formula & functional & remark & effective work function [eV] \\
\hline
BaCr on an amorphous SiO2 substrate & ML-DFT-r2SCAN & a learned potential made the glass; this method failed a lab check & 2.86 \\
largely disordered La3Y on an amorphous ZrO2 substrate & ML-DFT-r2SCAN & a learned potential made the glass; this method failed a lab check & 3.53 \\
crystalline BeCr on an amorphous ZrO2 substrate, with 7 interfacial O atoms per nm² & ML-DFT-r2SCAN & a learned potential made the glass; this method failed a lab check & 4.14 \\
crystalline TiZnN2 on amorphous HfO2 & ML-DFT-r2SCAN & a learned potential made the glass; this method failed a lab check & 4.07 \\